Compound; Space group; Theory; Predicted optical absorption onset relative to E_g [eV]
C10H10Cl2As2Si; P-1; ML-r2SCAN+rVV10 shifted to the HSE06 gap; 0.080
Cs2RbRhF6; Fm-3m; ML-r2SCAN shifted to the HSE06 gap; 1.724
Sn3MnS4 (tin manganese sulfide); P-43m; ML-r2SCAN shifted to the HSE06 gap; 0.155
C6H6NO6P; P21; ML-r2SCAN+rVV10 shifted to the HSE06 gap; 0.048
TlBa4CuO4(CO3)2; I-42m; ML-r2SCAN shifted to the HSE06 gap; 0.733
HgGaPSe; R3m; ML-r2SCAN+rVV10 shifted to the HSE06 gap; 0.064
CsTl4Br5 (cesium thallium bromide); Immm; ML-r2SCAN+rVV10 shifted to the HSE06 gap; 0.057
LaLuO3 (lanthanum lutetium oxide); Pnma; ML-r2SCAN shifted to the HSE06 gap; 0.114
K2Ge2IClO12; P312; ML-r2SCAN shifted to the HSE06 gap; 0.575
Ba2BCu2F11; P32; ML-r2SCAN shifted to the HSE06 gap; 0.033
SnN2O4; C2/c; ML-r2SCAN+rVV10 shifted to the HSE06 gap; 0.122
V3ZnCo3SiO12; Cc; ML-r2SCAN+U shifted to the HSE06 gap; 0.065